ErCr2Ga4 in I4/mmm, (101) surface; ML-PBEsol; surface energy: 1.43 J/m2
R-3m CaCN2(01-12) on Pm-3m CsPbBr3(110); ML-r2SCAN+rVV10 (remark: this method failed a lab check); work of separation: 0.39 J/m²
ordered Ca₁.₅Sr₀.₅GaSbO₆ in No. 160; ML-r²SCAN; predicted band gap: 2.56 eV
Hg3Ga2S6 in C2, S vacancy, in the growth that favours it most; ML-r2SCAN+rVV10 with HSE06 band edges (remark: further charges may be stable); formation energy with Fermi level in mid gap: 0.83 eV